La4IrTe2S (space group P2/m) was studied in ML-r²SCAN+rVV10, where its elastic modulus c66 equals 30.5 GPa.
AlMgON (space group Pca21) (at 300 K) was studied in ML-r2SCAN meta-GGA, where its τ_median of heat-conducting phonons equals 24.0 ps.
Within ML-r²SCAN+rVV10, NaC5AsO (space group R3m) is found to have a vibrational free energy F_vib at T = 600 K of 17 meV/atom.
Within ML-r2SCAN meta-GGA, Pt6Pd2LaCaB2 (space group P6/mmm) is found to have an interband contribution to ε_2 at 1 eV of 39.1.
Within ML-r2SCAN meta-GGA, Mg4CuSr (space group Pmma) is found to have a product of resistivity and electron mean free path along the least favourable axis of 25.5 ×10⁻¹⁶ Ω m².
Within ML-r2SCAN meta-GGA, La10GaSi5 (space group Fmm2) is found to have a R(550 nm) of 55.3 %.
ZrWB4 (space group Pbam) was studied in ML-r2SCAN meta-GGA, where its elastic modulus c44 equals 222.8 GPa.
NiScSi (space group Pnma) was studied in ML-r2SCAN meta-GGA, where its crystal density equals 4.98 g/cm^3.
MoZnO4 (space group P21/m) (at 300 K) was studied in ML-r2SCAN meta-GGA, where its c-axis lattice thermal conductivity equals 1.97 W/(m K).
PtSn3Y2La2 (space group Pmm2) was studied in ML-r2SCAN meta-GGA, where its product of resistivity and electron mean free path along the least favourable axis equals 51 ×10⁻¹⁶ Ω m².
Ta10Ga2Si3Sn30 (space group Pnma) was studied in ML-r2SCAN meta-GGA, where its minimum plasma frequency equals 1.54 eV.
Within ML-r2SCAN meta-GGA, W2AlMnTi12 (space group I-42m) is found to have a spin polarization at E_F of 0 %.